Learned estimates of DFT results for real and hypothetical materials (not calculations).

Within ML-r2SCAN, amorphous Al$_{2}$O$_{3}$ with a Be$_{3}$Ru metal gate (remark: a learned potential made the glass) is found to have a unrelaxed work of separation of 2.98 J/m².
Zn$_{3}$Be$_{10}$S$_{13}$ in P6$_{3}$, no. 173 was studied in ML-G0W0 with spin-orbit coupling, where its estimated band gap equals 4.84 eV.
amorphous gallium-silver-germanium-sulfur (21 at.% Ga, 16 at.% Ag, 24 at.% Ge and 39 at.% S) was studied in ML-r²SCAN with HSE06's shift (remark: a learned potential made the glass; this method failed a lab check), where its estimated Tauc gap equals 0.73 eV.
MgPd4Ni in P-6m2 was studied in ML-r2SCAN, where its bulk modulus equals 151 GPa.